Properties predicted by machine learning for materials that may not exist (not calculations)

Task: estimate the ML-r²SCAN+rVV10 result for ordered Ba₃.₅Ca₁.₅Ag₄As₄ in P3̄m1.
Answer: longitudinal speed of sound 3.77 km/s

Q: What does ML-r²SCAN give for manganese carbide (Mn₃C) in P4̄m2?
A: The longitudinal speed of sound is 5.91 km/s.

Task: estimate the ML-r²SCAN+U result for CaYFeNbO₆ in Pc.
Answer: longitudinal speed of sound 6.88 km/s

Q: What does ML-r²SCAN give for CeTcNi₂Sn₂ intermetallic in Pmn2₁?
A: The longitudinal speed of sound is 4.58 km/s.

Q: What does ML-r²SCAN give for barium yttrium nitride (Ba₂YN) in R3̄m?
A: The longitudinal speed of sound is 2.82 km/s.

Q: What does ML-r²SCAN give for zinc vanadium oxide (Zn₂V₂O₇) in P1̄?
A: The longitudinal speed of sound is 5.98 km/s.

Task: estimate the ML-r²SCAN result for AlNiIrAg intermetallic in I4̄m2.
Answer: longitudinal speed of sound 4.86 km/s

Q: What does ML-r²SCAN give for Ag₂In₇ intermetallic in P3̄1m?
A: The longitudinal speed of sound is 2.83 km/s.

Task: estimate the ML-r²SCAN+U result for barium titanium oxide (Ba₂TiO₄) in P6₂22.
Answer: longitudinal speed of sound 4.75 km/s

Task: estimate the ML-r²SCAN result for Ca₂CoGe₂Si in Fmmm.
Answer: longitudinal speed of sound 5.48 km/s

Q: What does ML-r²SCAN give for strontium silver aluminum silicide (Sr₂Ag₃AlSi₄) in P4̄m2?
A: The longitudinal speed of sound is 4.97 km/s.

Task: estimate the ML-r²SCAN result for Zr₃Mn₂Pd₁₆Au₉ intermetallic in Imm2.
Answer: longitudinal speed of sound 4.24 km/s